Calculated results with some random noise added

- monoclinic HfO2 in P21/c, C_O substitution paired with strontium on the hafnium site: approximate HSE06 complex binding energy for total charge -3 -0.56 eV